V3B2 (100) contact to AlInN2 (010) [wurtzite (10-10)] by ML-r2SCAN+rVV10 with HSE06 band edges (remark: this method failed a lab check) → Ec − EF at the interface 0.34 eV